Estimates, from a fitted model

ML-estimated lattice constant a [Angstrom]
SrNi$_{2}$As$_{2}$O$_{8}$ (R$\bar{3}$, no. 148) | 5.15
KSr$_{2}$LaTi$_{4}$O$_{12}$ (I4/mcm, no. 140) | 4.95
Ce$_{0.72}$Eu$_{0.28}$O$_{1.925}$ (cerium europium oxide) (Fm$\bar{3}$m, no. 225) | 5.71
Ca$_{3}$Cu$_{5}$In$_{2}$O$_{11}$ (calcium copper indium oxide) (F$\bar{4}$3m, no. 216) | 6.5
P63/m BSe3O3F15 | 8.4
HSn (P$\bar{3}$m1, no. 164) | 4.18
RbPd$_{2}$S$_{3}$ (rubidium palladium sulfide) (R$\bar{3}$m, no. 166) | 7.1
SbGeO$_{3}$ (R$\bar{3}$, no. 148) | 6.3
Ti$_{3}$CrC$_{2}$ (titanium chromium carbide) (P6$_{3}$/mmc, no. 194) | 3.23
PrSiBO$_{5}$ (P3$_{1}$, no. 144) | 7.3
P63/mmc Tm10Al3Ir | 8.7
Hf$_{0.7}$Zr$_{0.3}$C$_{0.87}$ (hafnium zirconium carbide) (Fm$\bar{3}$m, no. 225) | 4.50
MgCu$_{2}$GeSe$_{3.1}$S$_{0.9}$ (I$\bar{4}$, no. 82) | 5.57
YbZn$_{2}$Te$_{2}$ (ytterbium zinc telluride) (P$\bar{3}$m1, no. 164) | 4.50
R-3m K0.25Li0.75Cu2O3 | 5.26
Mg$_{0.8}$Ni$_{0.2}$Ta$_{2}$O$_{6}$ (magnesium nickel tantalum oxide) (P4$_{2}$/mnm, no. 136) | 4.72
Eu$_{0.4}$Ba$_{0.6}$O (europium barium oxide) (Fm$\bar{3}$m, no. 225) | 5.45
Mn$_{0.3}$Ni$_{0.7}$ZrF$_{6}$ (manganese nickel zirconium fluoride) (Fm$\bar{3}$m, no. 225) | 8.9
Fm-3m InCo2Ir | 5.23
P4/nmm RbMgAs0.85Si0.15 | 4.67
Ta$_{3}$I$_{4}$Cl$_{4}$ (P$\bar{3}$m1, no. 164) | 6.4
intermetallic Ce$_{2}$Ga$_{2}$Cd (P4/mbm, no. 127) | 7.7
VScGe (vanadium scandium germanide) (I4/mmm, no. 139) | 3.81
MnFePdF$_{6}$ (manganese iron palladium fluoride) (P321, no. 150) | 5.91